{"compound": "TiVWMo", "space_group": "No. 216", "system": "(100)-oriented surface", "method": "ML-DFT (r2SCAN)", "work function Φ [eV]": 3.70}
{"compound": "Mo", "space_group": "P63/mmc", "system": "(20-21) surface", "method": "ML-DFT (r2SCAN)", "work function Φ [eV]": 4.23}
{"compound": "Sr2Pt2Ge", "space_group": "No. 15", "system": "(11-1)-oriented surface", "method": "ML-DFT (r2SCAN)", "work function Φ [eV]": 2.62}
{"compound": "Ca2Ni7P4Pd", "space_group": "P4/mmm", "system": "(115) surface", "method": "ML-DFT (r2SCAN)", "work function Φ [eV]": 3.99}